Estimates, from a fitted model

ML-estimated optical dielectric constant:
Y₀.₆₄In₀.₀₅₂Al₀.₀₇₈Ga₀.₂₃N: 6.1
Rb₃PbI₂Br₃: 3.43
Te₀.₈S₀.₂: 18.0
RbI₀.₁Br₀.₉: 2.37
FeCu₂SO₆: 3.99
europium cadmium magnesium phosphide EuCd₁.₉₄Mg₀.₀₆P₂ (space group P3̄m1, no. 164): 12.4
strontium chromium fluoride SrCrF₅: 2.17
NdO4Sb: 3.91
Na₂Co₃Sb₄Se₃O₁₆: 3.59
barium rhodium selenide BaRh₂Se₄: 11.0
cadmium chloride CdCl: 4.24
Rb₂CBrCl₂: 2.59
lutetium niobium sulfide LuNbS₄: 8.1
rubidium strontium fluoride RbSrF₃: 1.96
europium beryllium antimonide EuBe₂Sb₂: 11.7
Na2AlAsIrO7: 3.32
CuGeS2: 8.8
copper hydride CuH₂ (space group P2₁/c, no. 14): 6.4
P₂Te₂.₈₅S₀.₁₅: 19.5
lanthanum molybdenum oxide La₆MoO₁₂: 4.27
Zn₂GeS₃.₆Se₀.₄: 5.4
barium titanium copper oxide BaTi₄Cu₃O₁₂: 6.2
cobalt chloride CoCl: 4.46
LaNbSe4: 10.1
SrBr₁.₉I₀.₁: 3.16
Sc₀.₆₂₀₈Y₀.₀₁₉₂Sn₀.₁₃Zn₀.₂₃N (space group P6₃mc, no. 186): 6.8
Na3GdBr5.25Cl0.75: 2.90
thallium aluminum sulfide TlAlS₂: 6.0
B₂PSb: 9.7
PF₃: 1.89
Nd₂Zn₃NiRh₆O₁₆: 6.3
neodymium aluminum scandium oxide NdAl₀.₈Sc₀.₂O₃: 4.13